Machine-learning estimates, not calculations

compound & functional & remark & result \\
\hline
R-3c AlF3(0001) on P42/mnm CoF2(100) & surrogate r2SCAN+rVV10 & - & ideal work of separation (W_sep) 0.93 J m-2 \\
Hf₃AlN(001) on top of HfRu(100) & surrogate r2SCAN+rVV10 & - & ideal work of separation (W_sep) 4.9 J m-2 \\
Pm-3m PrMg(111) on R-3m Sr3P2O8(0001) & surrogate r2SCAN+rVV10 & this method failed a lab check: work of separation & ideal work of separation (W_sep) 1.31 J m-2 \\
ScPt₃(110) on top of BaO(100) & surrogate r2SCAN+rVV10 & this method failed a lab check: work of separation & ideal work of separation (W_sep) 1.79 J m-2 \\
CuTe(001) on top of PtGe(101) & surrogate r2SCAN+rVV10 & - & ideal work of separation (W_sep) 0.75 J m-2 \\
NbIr₃(111) on top of SnWO₄(010) & surrogate r2SCAN+rVV10 & this method failed a lab check: work of separation & ideal work of separation (W_sep) 1.46 J m-2 \\
Cu₃Au(110) on top of LaPd₃(110) & surrogate r2SCAN+rVV10 & - & ideal work of separation (W_sep) 2.96 J m-2 \\
interface between Ni(001) and B-terminated aluminium diboride-type VB₂(0001) & surrogate r2SCAN+rVV10 & this method has passed no lab check, and failed one on pairs that react & separation work 5.17 J m-2 \\
Sb₂S₃(100) on top of GdScO₃(100) & surrogate r2SCAN+rVV10 & - & ideal work of separation (W_sep) 0.68 J m-2 \\
P4/mmm MnGa(001) on Ibam SiSe2(010) & surrogate r2SCAN+rVV10 & this method failed a lab check: work of separation & ideal work of separation (W_sep) 1.61 J m-2 \\
RbAlF₄(100) on top of SiC(111)B [F4̄3m] & surrogate r2SCAN+rVV10 & - & ideal work of separation (W_sep) 1.07 J m-2 \\
PtSi(011) on top of ThRh₃(100) & surrogate r2SCAN+rVV10 & - & ideal work of separation (W_sep) 4.64 J m-2 \\
R-3m Bi(0001) on Pm-3m Fe4N(100) & surrogate r2SCAN+rVV10 & - & ideal work of separation (W_sep) 1.81 J m-2 \\
Nb₃Al₂C(110) on top of Tc(0001) & surrogate r2SCAN+rVV10 & - & ideal work of separation (W_sep) 4.35 J m-2 \\
TiTc(110) on top of HoTe(100) & surrogate r2SCAN+rVV10 & - & ideal work of separation (W_sep) 2.26 J m-2 \\
SrSi₆N₈(100) on top of HfGeO₄(001) & surrogate r2SCAN+rVV10 & - & ideal work of separation (W_sep) 2.68 J m-2 \\
Zr₅Al₃C(101̄1) on top of CuS(0001) & surrogate r2SCAN+rVV10 & - & ideal work of separation (W_sep) 3.14 J m-2 \\
Os(0001) on top of AuSn₄(010) & surrogate r2SCAN+rVV10 & - & ideal work of separation (W_sep) 2.73 J m-2 \\
NaF(100) on top of InGaSb₂(001) [zincblende (100)] & surrogate r2SCAN+rVV10 & - & ideal work of separation (W_sep) 0.39 J m-2 \\
Pm-3m AuZn(100) on Aem2 Bi2TeO5(100) & surrogate r2SCAN+rVV10 & this method failed a lab check: work of separation & ideal work of separation (W_sep) 0.8 J m-2 \\
Co₂FeAl(110) on top of MnPt(110) & surrogate r2SCAN+rVV10 & - & ideal work of separation (W_sep) 4.01 J m-2 \\
VTc(110) on top of CsAuCl₃(112) & surrogate r2SCAN+rVV10 & this method failed a lab check: work of separation & ideal work of separation (W_sep) 2.41 J m-2 \\
LiGa(111) on top of TiTe₂(0001) & surrogate r2SCAN+rVV10 & - & ideal work of separation (W_sep) 0.65 J m-2 \\
R32 Ni3S2(01-12) on Pm-3n Mo3Ga(110) & surrogate r2SCAN+rVV10 & - & ideal work of separation (W_sep) 4.41 J m-2 \\